Mn6IrPt5 (space group Pmmm), (210) surface by an ML model of the study of adsorption in HSE06+D4 (starting from r2SCAN's structures) -> adsorption energy of C by HSE06+D4 2.39 eV
PtScF7 (space group P2_1/c, No. 14) by ML-HSE06 -> predicted band gap 4.35 eV
HgRe2Se2O2 (space group P-3m1, No. 164), carriers: both by ML-HSE06 with spin-orbit coupling where it matters, over all directions -> mean electron mass 0.51 m_e
Ti3GeO8 (space group I-42m), neutral O vacancy, O-rich by ML-HSE06 -> defect formation energy 3.59 eV
Mg2SnSi2 (space group Cmmm, No. 65) by ML-r²SCAN -> shear modulus 22.6 GPa
melt-quenched amorphous Si0.7Y0.24Al0.06OxNy (N/(N+O) = 0.16) by ML-r²SCAN (remark: a learned potential made the glass) -> static dielectric constant 8.1
amorphous Al58B35La7 oxynitride with 45% N by ML-r²SCAN (remark: a learned potential made the glass) -> static dielectric constant 9.4
Ba3Al(SiO3)F7 (space group Cmcm, No. 63), (221) face by ML-r2SCAN+rVV10 -> surface energy 0.75 J/m2
a-Ge11Sb5Te44S40 by ML-r2SCAN+rVV10 (remark: a learned potential made the glass) -> Young's modulus 17.8 GPa
Cs3NpF7 (space group Pm, No. 6) by ML-r²SCAN -> hole mass 48 m_e
As2S3 (space group P-1, No. 2), tellurium incorporated on the sulfur sublattice (Te_{S}) by ML-DD-RSH-CAM (remark: further charges may be stable) -> transition level above valence band (+1/0) 0.42 eV
Ir7Pt21Rh4 (space group R3m, No. 160) by ML-r²SCAN -> phonon-limited resistivity at 300 K 23.3 μΩ cm